Properties predicted by machine learning for materials that may not exist (not calculations).

At the ML-r²SCAN+rVV10 level, RbCl4 (space group F-43m) shows a m_e* of 3.5 m_e. According to ML-r2SCAN, Na3Tl2 (space group P42/mnm) has a ρ(300 K) of 55 μΩ cm.